Estimates for ideal, clean interfaces

film of Ca(001) on scheelite-type BaWO4(001) by ML-estimated r2SCAN+rVV10 (remark: this method failed a lab check: a work of adhesion's change between two substrates) → work of separation 0.8 J/m²
SrSn(111) (Cmcm) grown on NdCd(110) (Pm-3m) by ML-estimated r2SCAN+rVV10 → work of separation 1.5 J/m²
TlErS2(0001) (R-3m) grown on Ge(111) (Fd-3m) by ML-estimated r2SCAN+rVV10 → work of separation 0.6 J/m²
CdSe(10-10) (P63mc) grown on RbAgO(110) (I4/mmm) by ML-estimated r2SCAN+rVV10 → work of separation 0.4 J/m²
Pmmn Cu3Al(001) on I4/mcm Co2B(110) by ML-estimated r2SCAN+rVV10 → work of separation 3.8 J/m²
Ni(111) on N-ended TaN(10−12) (tungsten carbide structure) by ML-estimated r2SCAN+rVV10 (remark: this method has passed no lab check, and failed one on pairs that react) → work of separation 2.9 J/m²
Fm-3m RbCl(100) on Fm-3m HgF2(111) by ML-estimated r2SCAN+rVV10 → work of separation 0.5 J/m²
Cd(0001) (P63/mmc) grown on C(0001) (P63/mmc) by ML-estimated r2SCAN+rVV10 → work of separation 0.4 J/m²
CrB(010) (Cmcm) grown on SrS2(001) (I4/mcm) by ML-estimated r2SCAN+rVV10 (remark: this method failed a lab check: work of separation) → work of separation 2.7 J/m²
LaRh2(111) (Fd-3m) grown on Pd(100) (Fm-3m) by ML-estimated r2SCAN+rVV10 → work of separation 3.5 J/m²
TaC(100) (Fm-3m) grown on TlBiS2(10-11) (R-3m) by ML-estimated r2SCAN+rVV10 (remark: this method failed a lab check: work of separation) → work of separation 0.7 J/m²
film of Li(110) on Ca-terminated orthorhombic perovskite-type CaSnO3(010) by ML-estimated r2SCAN+rVV10 (remark: this method failed a lab check: a work of adhesion's change between two substrates) → work of separation 1.1 J/m²
NbTe2(20-1) (C2/m) grown on CuAu3(111) (Pm-3m) by ML-estimated r2SCAN+rVV10 → work of separation 1 J/m²
Ti5Si4(100) (P41212) grown on Co2MnGa(111) (Fm-3m) by ML-estimated r2SCAN+rVV10 → work of separation 4.7 J/m²
Ag(110) (Fm-3m) grown on LiCoO2(10-14) (R-3m) by ML-estimated r2SCAN+rVV10 (remark: this method failed a lab check: work of separation) → work of separation 1.2 J/m²
CaAg(010) (Cmcm) grown on MoO2(001) (P42/mnm) by ML-estimated r2SCAN+rVV10 → work of separation 2 J/m²
Y2C(10-14) (R-3m) grown on LaPd3(100) (Pm-3m) by ML-estimated r2SCAN+rVV10 → work of separation 3.1 J/m²
HgCdO2(11-1) (C2/m) grown on AgCu2PS4(010) (Pmn21) by ML-estimated r2SCAN+rVV10 → work of separation 0.7 J/m²
Sb2Se3(100) (Pnma) grown on BiOBr(001) (P4/nmm) by ML-estimated r2SCAN+rVV10 → work of separation 0.2 J/m²
P-62m TaN(10-11) on Cmcm SrSn(010) by ML-estimated r2SCAN+rVV10 → work of separation 1.4 J/m²
ScPt3(111) (Pm-3m) grown on NiS(02-21) (R3m) by ML-estimated r2SCAN+rVV10 → work of separation 2.3 J/m²
film of Ba(110) on δ-MoN-type MoN(0001) by ML-estimated r2SCAN+rVV10 (remark: this method has passed no lab check, and failed one on pairs that react) → work of separation 2.7 J/m²
TiAl3(112) (I4/mmm) grown on Ru(10-10) (P63/mmc) by ML-estimated r2SCAN+rVV10 → work of separation 4.8 J/m²
GaSb(110) (F-43m) grown on GdAlO3(100) (Pnma) by ML-estimated r2SCAN+rVV10 → work of separation 0.5 J/m²
film of Ga(010) on Ta-terminated TaN(0001) (tungsten carbide type) by ML-estimated r2SCAN+rVV10 (remark: this method has passed no lab check, and failed one on pairs that react) → work of separation 4 J/m²
CuAu(110) (P4/mmm) grown on Nb5N6(10-12) (P63/mcm) by ML-estimated r2SCAN+rVV10 → work of separation 2.1 J/m²
Im-3m Mo(111) on I4/mmm MoSi2(001) by ML-estimated r2SCAN+rVV10 → work of separation 4.4 J/m²
ScRh3(100) (Pm-3m) grown on CoSi2(111) (Fm-3m) by ML-estimated r2SCAN+rVV10 → work of separation 4.6 J/m²
Pd3Sn(111) (Pm-3m) grown on ScCl3(0001) (R-3) by ML-estimated r2SCAN+rVV10 (remark: this method failed a lab check: work of separation) → work of separation 0.3 J/m²
InF3(01-12) (R-3c) grown on Ba2CaWO6(101) (I4/m) by ML-estimated r2SCAN+rVV10 → work of separation 0.8 J/m²
TiO(20-1) (C2/m) grown on YP(100) (Fm-3m) by ML-estimated r2SCAN+rVV10 → work of separation 1.4 J/m²
CoGa(110) (Pm-3m) grown on LuMg(100) (Pm-3m) by ML-estimated r2SCAN+rVV10 → work of separation 3.2 J/m²